Ac₂PdPtSr (space group #119) / ML-r2SCAN / interband imaginary permittivity ε″ at 3 eV 6.9